Estimates, from a fitted model

# ML-estimated volume modulus [GPa]; ML-estimated mean atomic volume [Å³]; ML-estimated modulus of rigidity [GPa]; ML-estimated coefficient of thermal expansion [10⁻⁶/K]
hexagonal CsSr₀.₄Sn₀.₆Br₃ (P6₃/mmc, no. 194) is 15.1 39.3 7.6 31.5
P63/mmc N2AlC is 119 10.25 72 9.0
Co0.99Mn0.01O2H2 is 53 8.02 32 16.7
Fe₃N₁.₀₆₉₂As₀.₀₁₀₈ is 163 10.26 70 11.0
cubic ZnS₀.₉Se₀.₁ (F4̄3m, no. 216) is 76 20.0 33 7.4
Sm₁.₉₅Bi₀.₀₅Ir₂O₇ is 199 12.34 73 7.2
cubic Al₀.₈₉₁In₀.₀₀₉Mg₀.₀₃Zn₀.₀₇ (Fm3̄m, no. 225) is 74 17.16 34 19.2
I4/mmm Pr0.9Ce0.1Ru2Ge2 is 116 18.28 60 11.1